Within ML-r2SCAN+rVV10 with HSE06 band edges, CuZn(110)/In₂O₃(110) (bixbyite structure) is found to have a ΦBn of -0.07 eV.